Approximate values from a learned model for materials that may not exist.

## BaYGa3Ag6 (Cm), neutral Ba vacancy, Ba-rich
ML-HSE06 results
formation energy E<sub>f</sub>: 2.85 eV

## rhombohedral ZrSc<sub>6</sub> (10-10) (R-3)
ML-r²SCAN results
work function Φ: 3.37 eV

## ZrO<sub>2</sub>/Ir<sub>3</sub>Tl interface
ML-r²SCAN results
remark: a learned potential made the glass
unrelaxed interfacial separation energy per unit area: 0.58 J/m^2

## monoclinic Zn<sub>5</sub>SnS<sub>6</sub> (C2/m)
ML-HSEsol results
remark: without LO-TO splitting
ω<sub>max</sub>(Γ): 337 1/cm